Estimates, from a fitted model

Columns: ML-estimated average volume per atom [Å³]; ML-estimated highest phonon frequency [meV]
Tl4GeTe4 is 32.8 23.7
Mo5Te8 (C2/m) is 24.6 32.6
AlH11RuC3O is 9.88 406
ErBiO3 is 14.99 76.3
Ag2B3H3C5O5 is 11.53 385
SbCCl is 25.1 160
SmSb2ClO4 is 16.29 71.7
TeSeO6 is 13.27 119
La5Ti2CoS5O7 is 17.01 79.3
C4H9Mg2Ga is 9.98 362
Rb2HgBr4 is 37.5 23.6
Sr2ScSO6 is 12.52 125
Ir2B8Ru7 is 10.21 79.7
SnCd3 is 22.9 13.6
LaOsBrO4 is 16.67 104
Sr3Y2Ga2SO8 is 15.61 91.6